Estimated by a model fitted to DFT

{"compound": "K₂PtS₂(011) (Immm)/AlGaAs₂(100) (P4̄m2) [zincblende (110)] stack", "method": "estimated r²SCAN+rVV10", "W_sep [J m⁻²]": 0.3}
{"compound": "AlTi₄N₃(0001) (P6₃/mmc)/VIr₃(111) (Pm3̄m) stack", "method": "estimated r²SCAN+rVV10", "W_sep [J m⁻²]": 5.8}
{"compound": "CuAl₂(110) (I4/mcm)/Sr₄As₂O(101) (I4/mmm) stack", "method": "estimated r²SCAN+rVV10", "remark": "this method failed a lab check: work of separation", "W_sep [J m⁻²]": 1.25}
{"compound": "InNbO₄(010) (P2/c)/BaMoO₄(001) (I4₁/a) stack", "method": "estimated r²SCAN+rVV10", "W_sep [J m⁻²]": 0.79}
{"compound": "KErS₂(0001) (R3̄m)/MgAl₂Se₄(0001) (R3̄m) stack", "method": "estimated r²SCAN+rVV10", "W_sep [J m⁻²]": 0.21}
{"compound": "Gd₂BiO₂(001) (I4/mmm)/NbC(100) (Fm3̄m) stack", "method": "estimated r²SCAN+rVV10", "W_sep [J m⁻²]": 2.18}
{"compound": "NbSb₂(201̄) (C2/m)/La(111) (Fm3̄m) stack", "method": "estimated r²SCAN+rVV10", "W_sep [J m⁻²]": 2.46}
{"compound": "MoSi₂(001) (I4/mmm)/MgTe₂(100) (Pa3̄) stack", "method": "estimated r²SCAN+rVV10", "remark": "this method failed a lab check: work of separation", "W_sep [J m⁻²]": 0.83}
{"compound": "RbSmS₂(101̄4) (R3̄m)/SrAgP(101̄0) (P6₃/mmc) stack", "method": "estimated r²SCAN+rVV10", "W_sep [J m⁻²]": 0.69}
{"compound": "LaMg₃(110) (Fm3̄m)/Mg₃Nb₆O₁₁(112̄0) (P3̄m1) stack", "method": "estimated r²SCAN+rVV10", "remark": "this method failed a lab check: work of separation", "W_sep [J m⁻²]": 2.26}
{"compound": "MoS₂(0001) (P6₃/mmc)/Ba₃As₂O₈(0001) (R3̄m) stack", "method": "estimated r²SCAN+rVV10", "W_sep [J m⁻²]": 0.34}
{"compound": "F-43m BeS(100) on P63/mmc LiNbO2(0001)", "method": "estimated r²SCAN+rVV10", "W_sep [J m⁻²]": 1.45}